| Crystal | Space group | Case | Method | Result |
|---|---|---|---|---|
| Ca2Ti6Ga4Ni3Rh3 | Amm2 | - | ML-r2SCAN | plasma energy 2.03 eV |
| Be2BaP2 | P-3m1, trigonal | at 300 K | ML-r2SCAN | k_L (no isotope scattering) 10.0 W/m·K |